- amorphous Si86Ti14 oxynitride with 14% N: an ML model of a learned potential dens. 2.4 g/cm3
- amorphous N35Si39H26 at 2.031 g/cm³: ML-r2SCAN+rVV10 (remark: a learned potential made the glass) formation energy E_f -0.6 eV per atom
- cubic SrZrO3(110)/rhombohedral Ba2NF(10-14) heterostructure: ML-r2SCAN+rVV10 with HSE06 band edges valence band offset (SrZrO3 relative to Ba2NF) -2.8 eV
- loellingite FeAs2(001)/β-Mg2Si(111) interface: ML-r2SCAN+rVV10 (remark: this method failed a lab check) interface separation energy 1.6 J/m^2
- Sr2FeHfS5 (space group Cmc21): ML-r2SCAN and PBEsol+U ε∞ 7.9
- BaPdGa4 (space group Pmma): ML-r2SCAN shear modulus G 29 GPa
- Ba2Ge3O8 (space group C2/m): ML-r2SCAN and HSE06 ε∞ 3.4
- NdGaSn2 (space group P4/mmm): ML-r2SCAN, quasi-harmonic to first order average linear CTE at 300 K (r2SCAN) 19 10⁻⁶/K